Machine-learning estimates, not calculations

When the Hf(Zr)–Fe(i) center in m-zirconium dioxide is calculated with estimated HSE06 hybrid DFT (remark: shallow levels aren't counted), the ε(-/0) − Ev is 5.02 eV. When the N(C)–Pt(C) center in 4H-silicon carbide in P63mc is calculated with surrogate HSE06 hybrid DFT, the binding energy (positive if bound) for neutral defects is 1.66 eV.